Machine-learning estimates for materials that may not exist (not calculations):

Calculations on fluorite-structured CaF2 (111) with a Ni (111) overlayer with ML-r2SCAN+rVV10 (remark: this method failed a lab check) yield a W_sep of 0.5 J/m².
Calculations on FeB-structured HfSi (210) with a Pt (001) overlayer with ML-r2SCAN+rVV10 (remark: this method failed a lab check) yield a W_sep of 5.0 J/m².
With ML-r2SCAN+rVV10, we obtain for rutile-structured IrO2 (110) with a Tl (0001) overlayer (remark: this method failed a lab check) a W_sep of 1.9 J/m².
Calculations on rock salt-structured ZrN (110) with a Mo (110) overlayer with ML-r2SCAN+rVV10 (remark: this method failed a lab check) yield a W_sep of 3.9 J/m².
With ML-r2SCAN+rVV10, we obtain for Ta(110) on HfSi(210) (FeB structure) (remark: this method failed a lab check) a W_sep of 3.9 J/m².
Calculations on Au(111) on Ti5Si3(10−10) (Mn5Si3 structure) with ML-r2SCAN+rVV10 (remark: this method failed a lab check) yield a W_sep of 3.2 J/m².
With ML-r2SCAN+rVV10, we obtain for molybdenum disilicide-structured WSi2 (110) with a Ba (110) overlayer (remark: this method failed a lab check) a W_sep of 1.8 J/m².
Calculations on Y(0001) on KBr(001) (rock salt structure) with ML-r2SCAN+rVV10 (remark: this method failed a lab check) yield a W_sep of 0.4 J/m².
With ML-r2SCAN+rVV10, we obtain for α-MoB-structured WB (110) with a CoAl (110) overlayer (remark: this method failed a lab check) a W_sep of 3.8 J/m².
With ML-r2SCAN+rVV10, we obtain for Ba(110) on TaN-ended TaN(11−21) (ε-TaN structure) (remark: this method failed a lab check) a W_sep of 1.7 J/m².
Calculations on C40-structured NbSi2 (0001) with a Cr (110) overlayer with ML-r2SCAN+rVV10 (remark: this method failed a lab check) yield a W_sep of 4.4 J/m².
With ML-r2SCAN+rVV10, we obtain for pseudobrookite-structured Ta3N5 (110) with an Ir (111) overlayer (remark: this method failed a lab check) a W_sep of 2.1 J/m².
Calculations on fluorite-structured NiSi2 (110) with a Fe (110) overlayer with ML-r2SCAN+rVV10 (remark: this method failed a lab check) yield a W_sep of 4.0 J/m².
Calculations on In2O3 (0001) (corundum type) with an AgMg (110) overlayer with ML-r2SCAN+rVV10 (remark: this method failed a lab check) yield a W_sep of 1.8 J/m².
With ML-r2SCAN+rVV10, we obtain for Pd(001) on Al-ended AlB2(10−14) (aluminium diboride structure) (remark: this method failed a lab check) a W_sep of 4.1 J/m².
With ML-r2SCAN+rVV10, we obtain for Mo-terminated A15-structured Mo3Si (001) with an Ag (001) overlayer (remark: this method failed a lab check) a W_sep of 2.5 J/m².
Calculations on Ti-terminated Mn5Si3-structured Ti5Si3 (10−11) with an Ir (001) overlayer with ML-r2SCAN+rVV10 (remark: this method failed a lab check) yield a W_sep of 5.7 J/m².
With ML-r2SCAN+rVV10, we obtain for B-type pentoxide-structured Ta2O5 (100) with a Be (0001) overlayer (remark: this method failed a lab check) a W_sep of 0.9 J/m².
With ML-r2SCAN+rVV10, we obtain for W-terminated CuAl2-structured W2B (001) with an Al (001) overlayer (remark: this method failed a lab check) a W_sep of 4.3 J/m².
With ML-r2SCAN+rVV10, we obtain for rock salt-structured ZrC (110) with a Rh (111) overlayer (remark: this method failed a lab check) a W_sep of 4.9 J/m².
With ML-r2SCAN+rVV10, we obtain for Ga2O3 (01−12) (corundum type) with a Sr (111) overlayer (remark: this method failed a lab check) a W_sep of 2.1 J/m².
Calculations on K(110) on TiSi2(001) (C49 structure) with ML-r2SCAN+rVV10 (remark: this method failed a lab check) yield a W_sep of 0.9 J/m².
Calculations on C40-structured TaSi2 (10−11) with a W (110) overlayer with ML-r2SCAN+rVV10 (remark: this method failed a lab check) yield a W_sep of 4.5 J/m².
With ML-r2SCAN+rVV10, we obtain for TiSi2 (001) (C54 type) with an In (101) overlayer (remark: this method failed a lab check) a W_sep of 1.6 J/m².